# Estimates from a network trained on simulations for real and hypothetical materials (not calculations)

| Crystal | Space group | Method | Remark | Result |
|---|---|---|---|---|
| Te3MoW2S3 | P-1 | ML-r²SCAN+rVV10 | - | energy of formation -0.57 eV/atom |
| amorphous Ni-Ca-B (43 at.% Ca and 13 at.% B, balance Ni) | - | ML-r2SCAN meta-GGA | a learned potential made the glass | density 3.61 g/cm³ |